# Values estimated by a neural network for materials that may not exist (not first-principles results)

ML-r2SCAN+rVV10 run on C30H24CoZr4O14 in P-1 finished: predicted band-gap energy = 1.5 eV
ML-r2SCAN run on Ta3NbFe2W12 intermetallic in Immm finished: predicted band-gap energy = 0.0 eV
ML-r2SCAN+U run on Se2O2(TaO4)(Ta2O7) in P21/c finished: predicted band-gap energy = 1.9 eV
ML-r2SCAN+U run on CuNiO2 (copper nickel oxide) in C2/m finished: predicted band-gap energy = 1.4 eV
ML-r2SCAN run on InSbF6 in R-3 finished: predicted band-gap energy = 3.4 eV
ML-r2SCAN run on Tb2PbTe (terbium lead telluride) in I41/amd (remark: 4f levels left out) finished: predicted band-gap energy = 0.0 eV
ML-r2SCAN run on Al2O (aluminum oxide) in P21/c finished: predicted band-gap energy = 0.0 eV
ML-r2SCAN run on Fe6Si2B in P-62m finished: predicted band-gap energy = 0.0 eV
ML-r2SCAN+rVV10 run on RbPa2S3O3 in P1 finished: predicted band-gap energy = 0.8 eV
ML-r2SCAN run on Ca2Mg3As9 in C222 finished: predicted band-gap energy = 0.0 eV
ML-r2SCAN run on BeFe6CoB8W2 in P63/mmc finished: predicted band-gap energy = 0.0 eV
ML-r2SCAN+U run on Na5NdW4O16 (sodium neodymium tungsten oxide) in I41/a (remark: 4f levels left out) finished: predicted band-gap energy = 5.2 eV
ML-r2SCAN run on Cs2AgCrF6 in Fm-3m finished: predicted band-gap energy = 3.1 eV
ML-r2SCAN run on Gd2NpO6 (gadolinium neptunium oxide) in C2/c finished: predicted band-gap energy = 1.1 eV
ML-r2SCAN run on SiTa4Hf5 in P4/mmm finished: predicted band-gap energy = 0.0 eV
ML-r2SCAN run on MgTi2NbN4 in P2/m finished: predicted band-gap energy = 0.0 eV
ML-r2SCAN run on Ti3Si3O14F2 in R-3m finished: predicted band-gap energy = 1.8 eV
ML-PBEsol run on La2PtMg3 intermetallic in P6/mmm finished: predicted band-gap energy = 0.0 eV
ML-PBEsol run on Ni5Sn2As2 (nickel tin arsenide) in C2/m finished: predicted band-gap energy = 0.0 eV
ML-r2SCAN run on Sr15Hf2Ga6Bi4As3 in I-4 finished: predicted band-gap energy = 0.0 eV
ML-r2SCAN+rVV10 run on PbCuCrS3 in Cmcm finished: predicted band-gap energy = 0.4 eV
ML-r2SCAN run on ReCrGa intermetallic in I4mm finished: predicted band-gap energy = 0.0 eV
ML-r2SCANh run on Hf2Be2V2WO14 in Pbcn finished: predicted band-gap energy = 4.2 eV
ML-r2SCAN run on Mg3Li2H16 (magnesium lithium hydride) in P-4 finished: predicted band-gap energy = 3.8 eV